Estimated by a model fitted to DFT

ML-predicted r2SCAN+rVV10 run on Ti3B4(001) (Immm)/PdGa(100) (P213) finished: ideal work of separation (W_sep) = 3.02 J m⁻²
ML-predicted r2SCAN+rVV10 run on C2/c Cu6Sn5(100) on Pnma Sb2Se3(100) (remark: this method failed a lab check: work of separation) finished: ideal work of separation (W_sep) = 0.55 J m⁻²
ML-predicted r2SCAN+rVV10 run on BaBr2(001) (Pnma)/NaBiO3(0001) (R-3) finished: ideal work of separation (W_sep) = 0.47 J m⁻²
ML-predicted r2SCAN+rVV10 run on P-6m2 MoP(0001) on C2/c Pd5B2(100) finished: ideal work of separation (W_sep) = 4.47 J m⁻²
ML-predicted r2SCAN+rVV10 run on KHoS2(10-14) (R-3m)/AgInS2(110) (I-42d) finished: ideal work of separation (W_sep) = 0.69 J m⁻²
ML-predicted r2SCAN+rVV10 run on Fm-3m Rh2P(100) on Pa-3 PdAs2(100) finished: ideal work of separation (W_sep) = 3.42 J m⁻²
ML-predicted r2SCAN+rVV10 run on Li2S(110) (Fm-3m)/SnO2(110) (P42/mnm) finished: ideal work of separation (W_sep) = 0.85 J m⁻²
ML-predicted r2SCAN+rVV10 run on Cu3Au(110) (Pm-3m)/CoS2(100) (Pa-3) finished: ideal work of separation (W_sep) = 1.73 J m⁻²
ML-predicted r2SCAN+rVV10 run on P4/mmm CuAu(001) on I4/mmm Ba2PbO4(001) (remark: this method failed a lab check: work of separation) finished: ideal work of separation (W_sep) = 1.56 J m⁻²
ML-predicted r2SCAN+rVV10 run on Nb5Si3(101) (I4/mcm)/Pd5B2(100) (C2/c) finished: ideal work of separation (W_sep) = 4.15 J m⁻²
ML-predicted r2SCAN+rVV10 run on NiAl(110) (Pm-3m)/TaIr3(111) (Pm-3m) finished: ideal work of separation (W_sep) = 4.24 J m⁻²
ML-predicted r2SCAN+rVV10 run on Cmcm YSi(010) on Pm-3m NdCd(110) finished: ideal work of separation (W_sep) = 1.7 J m⁻²